Source of all values: a machine-learned model estimating the named method's output, not calculations or measurements. Some random noise has been added.

ML-estimated HSE06 | a Cr_Ti-Zr_i pair in anatase titanium dioxide (I41/amd) | pairing energy (> 0 is attractive) for neutral pair from neutral constituents | 4.7 eV
The short answer is that the ML-estimated HSE06 E_bind for neutral defects (> 0 is attractive) for the La_In-Nb_i associate in ZnGaInO4 (P2/m, chemically ordered alloy) is 0.7 eV.
If you need the binding energy (positive if they attract) (between neutral defects) for a substitutional chlorine atom complexed with a substitutional manganese atom in diamond-cubic Ge (Fd-3m), ML-estimated HSE06 gives about 1.3 eV.
Next is the Al(111)/Ti-terminated Ti5Si3(0001) interface after the addition of boron impurities at 4.2e14 cm⁻² (remark: this method has passed no lab check, and failed one on pairs that react), where ML-estimated r²SCAN+rVV10 puts the film-substrate work of separation (including relaxation, with the impurity remaining on the surface where it is more stable) at 2.5 J/m2.
[ML-estimated r²SCAN] The segregation energy (energy change on moving the dopant from inside the semiconductor to its most stable interface site) for nitrogen substituting for Si at the junction of PdGe (MnP type) and Si(100) (remark: an idealized interface) is -1.8 eV.
When the Ta/Ge(100) heterointerface hosting carbon at an interstitial site (remark: an idealized interface) is treated with ML-estimated r²SCAN, the segregation energy (final minus initial energy as the dopant leaves the semiconductor interior for the best interface site) is -5.55 eV.
Method: ML-estimated HSE06; property: Eb (positive means attraction) for neutral defects; structure: the Pt_{i}-Ni_{Si} complex in diamond cubic Si; value: 1.45 eV.
Our ML-estimated r²SCAN estimate of the relaxed interfacial work of separation for Pd(001) on Y2O3(110) with oxygen at 0.60 monolayer coverage between them (remark: not checked against measurements) is 0.9 J/m2.
The trap binding energy (last interstitial only, all species neutral, positive if trapped) obtained with ML-estimated HSE06 for diamond cubic elemental silicon (Fd3̄m) containing the O_i defect attached to a vacant site bordered by two C in substitutional positions is about 2.7 eV.
Applied to Mn at an interstitial site adjacent to O at an interstitial site in zinc-blende SiGe (long-range-ordered alloy), ML-estimated HSE06 gives the binding energy for neutral defects (positive means attraction) as 0.7 eV.
The ML-estimated r²SCAN value of the segregation energy for a single vanadium interstitial at the interface of Ge(100) with an overlayer of Rh (remark: an idealized interface) is -3.08 eV.
The table lists the ML-estimated r²SCAN impurity-modified work of separation for an interface holding oxygen at a coverage of 0.88 ML between Na(110) and corundum-type Al2O3(0001) (remark: not checked against measurements) as about 2.38 J/m2.
We consider ML WS2 containing one phosphorus atom in place of a host S atom and one scandium atom adsorbed on the sheet as nearest neighbours, for which the ML-estimated HSE06 association energy (energy released on pairing, with all species neutral) is 2.9 eV.
In the case of the Ag(001)/VC(001) junction incorporating 14.3 atoms of aluminum per square nanometre (remark: this method has passed no lab check, and failed one on pairs that react), the work of separation after relaxation from ML-estimated r²SCAN+rVV10 is 2.4 J/m2.
Estimated association energy (neutral pair from neutral constituents, positive if bound) for W on Si's site next to interstitial Pd in zinc-blende SiGe (F-43m, an ordered alloy) (ML-estimated HSE06): 2.1 eV.
ML-estimated HSE06 | Re on Si's site next to interstitial H in zinc-blende SiGe (F-43m, an ordered alloy) | E_b for neutral defects (energy cost of separating the pair) | 1.9 eV
